Estimated by a model fitted to DFT

| Crystal | Symmetry | System | Method | Result |
|---|---|---|---|---|
| baddeleyite (ZrO2) | - | nearest-neighbor pair of zinc substituting for zirconium and substitutional carbon on the zirconium sublattice | ML-HSE06 | charge-conserving binding energy for C_Zr(0) + Zn_Zr(-2) → C_Zr–Zn_Zr(-2) 0.74 eV |
| bixbyite Sc2O3 | - | P occupying one Sc site immediately neighbouring a single As atom replacing O | ML-predicted HSE06 | energy gain upon As_O(-1) + P_Sc(+2) → As_O–P_Sc(+1) 2.43 eV |
| silicon | - | Sn at a site normally held by Si and an interstitial Fe atom on neighbouring sites | ML-predicted HSE06 | pair binding energy for a Fermi level at mid-gap 0.04 eV |
| wurtzite GaN | P63mc | Ca at a site normally held by Ga with the Ga-on-N substitution as its nearest neighbour | ML-estimated HSE06 | binding energy (positive if they attract) (Ca_Ga(-1) + Ga_N(+1) → Ca_Ga–Ga_N(0)) 1.02 eV |
| HfZrO4 | Pc | nearest-neighbor pair of a Na_i interstitial and substitutional Ta on the Hf sublattice, an ordered alloy | ML-HSE06 | binding energy (attraction positive) for Ta_Hf(+1) + Na_i(+1) → Ta_Hf–Na_i(+2) 0 eV |
| rutile GeO2 | - | Fe on Ge's site next to Mg on Ge's site | ML-predicted HSE06 | binding energy, neutral complex from neutral partners 1.23 eV |
| wurtzite ZnO | - | Al_Zn substitutional defect with an extra Cr atom between lattice sites as its nearest neighbour | ML-estimated HSE06 | association energy for Al_Zn(+1) + Cr_i(0) → Al_Zn–Cr_i(+1) -0.02 eV |
| wurtzite AlN | - | interstitial Li atom adjacent to Be at a site normally held by Al | ML-estimated HSE06 | binding energy (positive if they attract) (Fermi level at the conduction band's bottom) 1.03 eV |
| zinc-blende SiGe | - | nearest-neighbour configuration of Ga on the Si sublattice and Al occupying one Si site, an ordered alloy | ML-predicted HSE06 | binding energy of the pair in charge state -2 -0.31 eV |
| 4H-SiC | - | vacant C site immediately neighbouring the In-on-Si substitution | ML-predicted HSE06 | binding energy (positive if they attract) (Fermi level at the valence band's top) 2.19 eV |
| zinc-blende ZnS | - | first-neighbour pair formed by interstitial Fe and one As atom in place of a host S atom | estimated HSE06 | binding energy (attraction positive) for As_S(0) + Fe_i(+2) → As_S–Fe_i(+2) 0.7 eV |
| Cu2O | Pn-3m | extra F atom between lattice sites and the B-on-Cu substitution on neighbouring sites | surrogate HSE06 | binding energy (positive if they attract) (B_Cu(+2) + F_i(-1) → B_Cu–F_i(+1)) 1.74 eV |